Estimates from a network trained on simulations for real and hypothetical materials (not first-principles results).

1. Zr2CuIr (Fm-3m): ML-DFT (r2SCAN) Debye temperature T_D 252 K